Estimated by a model fitted to DFT

Formula & Space group & System & Theory & Remark & Result \\
\hline
diamond cubic Si & Fd-3m & interstitial H next to interstitial Ni & ML-estimated HSE06 & shallow levels aren't counted & energy of the +1/-1 transition below the conduction band bottom 0.51 eV \\
Al2O3 & - & As in interstitial configuration with charge 0, corundum & estimated r2SCAN & - & energy barrier for diffusion (excluding formation) 1.58 eV \\
ZnS & F-43m & Al in interstitial configuration with charge +3, zinc-blende & ML-predicted r2SCAN & - & diffusion barrier 1.62 eV \\
zinc-blende ZnSe & - & empty Zn lattice site adjacent to Mg at a site normally held by Zn & ML-HSE06 & shallow levels aren't counted & thermodynamic +1/0 level above the valence band 0.03 eV \\
hexagonal La2O3 & - & Be_La-V_O complex & ML-estimated HSE06 & shallow levels aren't counted & -1/-2 ionization level above the VBM 4.88 eV \\
InP & - & interstitial Zr [+2], zinc-blende & estimated r2SCAN & - & rate-limiting migration barrier 1.45 eV \\
HfO2 & Pca21 & -1 state of Bi(i), polar orthorhombic & ML-r2SCAN & - & migration barrier 1.07 eV \\
wurtzite GaN & - & Cr interstitial paired with an interstitial Be atom at nearest-neighbour distance & ML-estimated HSE06 & shallow levels aren't counted & location of ε(+2/+1) above the valence band edge 2.96 eV \\
SiC & P63mc & interstitial Zr diffusion, 4H, charge +2 & surrogate r2SCAN & - & kinetic barrier to long-range diffusion 2.11 eV \\
Ga2O3 & C2/m & mobile interstitial B in the -1 charge state, β-phase & ML-estimated r2SCAN & - & long-range migration barrier 1.63 eV \\
zinc-blende SiGe & F-43m & Al_Ge-V_Ge complex, an ordered alloy & ML-HSE06 & - & fixed-charge binding energy for Al_Ge(-1) + v_Ge(0) → Al_Ge–v_Ge(-1) 0.43 eV \\
Cu2O & Pn-3m & +5 state of P on interstitial sites, cuprite & surrogate r2SCAN & - & energy barrier for diffusion (excluding formation) 1.7 eV \\
YOF & - & Ca interstitial carrying total charge +2, rhombohedral & ML-estimated r2SCAN & - & rate-limiting migration barrier 1.94 eV \\
alpha-quartz GeO2 & P3121 & nearest-neighbor pair of Sn in place of one Ge atom and Hf substituting for Ge & ML-predicted HSE06 & - & fixed-charge binding energy (q = 0) -0.07 eV \\
wurtzite AlN & - & Ca_Al-Cl_i pair & ML-estimated HSE06 & shallow levels aren't counted & transition level for 0/-1 relative to the VBM 3.66 eV \\
rhombohedral LaAlO3 & R-3c & Mn substituting for Al and H at an interstitial site side by side & surrogate HSE06 & - & binding energy (positive if they attract) (Mn_Al(+1) + H_i(+1) → Mn_Al–H_i(+2)) 0.04 eV \\
zinc-blende GaAs & - & Se on As's site next to a vacancy of Ga & ML-HSE06 & - & defect-pair binding energy for Se_As(+1) + v_Ga(-3) → Se_As–v_Ga(-2) 1.41 eV \\
HfSiO4 & I41/amd & Ge occupying one Hf site in the first coordination shell of an interstitial Cu atom & ML-estimated HSE06 & shallow levels aren't counted & distance of the +2/+1 level below the conduction band 4.96 eV \\
Hf0.5Zr0.5O2 in hafnia's polar orthorhombic form, with Hf and Zr in alternate (001) planes & - & C on Hf's site next to Se on O's site & ML-HSE06 & shallow levels aren't counted & ε(0/-2) − E_V 4.46 eV \\
Sc2O3 & Ia-3 & interstitial Cu diffusion, bixbyite, charge +2 & ML-predicted r2SCAN & - & migration energy 1.11 eV \\
GaSb & - & Ga-site Zr with an adjacent Ga vacancy, q = +2, zinc-blende & estimated r2SCAN & - & migration barrier 1.87 eV \\
C & Fd-3m & substitutional Bi on the C site next to the P-on-C substitution & ML-HSE06 & shallow levels aren't counted & +2/+1 thermodynamic level below the CBM 3.38 eV \\
tungstenite (WS2) & P63/mmc & La on W's site next to a vacancy of W & estimated HSE06 & - & complex binding energy with E_F at mid-gap 1.76 eV \\
wurtzite ZnO & - & one Cl atom in place of a host O atom paired with La at a site normally held by Zn at nearest-neighbour distance & ML-estimated HSE06 & - & binding energy evaluated at the valence band's top -0.58 eV \\
2H-MoS2 & - & first-neighbour pair formed by Mg occupying one Mo site and the Mn interstitial & ML-predicted HSE06 & shallow levels aren't counted & +1/0 level below the conduction band minimum 1.37 eV \\
Si2N2O & Cmc21 & substitutional P on the O sublattice beside substitutional B on the Si sublattice & ML-predicted HSE06 & - & energy lowering upon pairing, B_Si(0) + P_O(0) → B_Si–P_O(0) 2.23 eV \\
α-quartz SiO2 & P3221 & 1NN complex of substitutional Nb on the Si site with P on the Si sublattice & ML-HSE06 & shallow levels aren't counted & E(+1/0) − E_VBM 4.67 eV \\
rock-salt MgO & - & Ga occupying one Mg site next to one C atom in place of a host O atom & ML-predicted HSE06 & shallow levels aren't counted & (+7/+5) level measured from the valence band maximum 0.43 eV \\
romarchite (SnO) & - & Cl on O's site next to K on Sn's site & ML-estimated HSE06 & - & binding energy (positive if they attract) (Cl_O(+1) + K_Sn(-1) → Cl_O–K_Sn(0)) 0.37 eV \\
bulk 2H-WSe2 & - & complex of In replacing a W atom and N replacing a Se atom & ML-predicted HSE06 & shallow levels aren't counted & -2/-3 level, VBM-referenced 1.2 eV \\
tetragonal SrTiO3 & - & complex of substitutional S on the O sublattice and a Sc_Ti substitution & surrogate HSE06 & - & binding energy (attraction positive) for S_O(0) + Sc_Ti(-1) → S_O–Sc_Ti(-1) -0.17 eV \\
BeO & P63mc & I migration by the vacancy mechanism, wurtzite, on O's site, paired with a vacancy of O, charge +3 & ML-predicted HSE06 & - & diffusion barrier 3.54 eV \\